Rb4LiP2IO7 [P6_3/mmc]
functional: ML-DFT-HSE06
predicted bandgap: 4.76 eV

Ag2Al2TeS3 [C2]
functional: ML-HSE06+D3
predicted bandgap: 2.67 eV

MgBe7Sn8P16 [I-4]
functional: ML-HSEsol
predicted bandgap: 1.66 eV

Rb6Te12Ir2Se3 [Pbcm]
functional: ML-DFT-HSE06
predicted bandgap: 1.28 eV

TiWNb4Al2 [P4/mmm]
functional: ML-DFT-HSE06
predicted bandgap: 0.00 eV

CrMn2As4 [C2/m]
functional: ML-DFT-HSE06
predicted bandgap: 0.00 eV

Gd3InS6 [Cmc2_1]
functional: ML-DFT-HSE06
predicted bandgap: 2.96 eV

IrSCl [I-42m]
functional: ML-DFT-HSE06
predicted bandgap: 2.16 eV

Na3LiSr4Al4P8 [P1]
functional: ML-DFT-HSE06
predicted bandgap: 2.10 eV

CsYTe2 [Immm]
functional: ML-DFT-HSE06
predicted bandgap: 1.89 eV

K2RbZnRh3O7 [P1]
functional: ML-DFT-HSE06
predicted bandgap: 2.88 eV

C8H6BrNO3 [P-1]
functional: ML-DFT-HSE06
predicted bandgap: 3.18 eV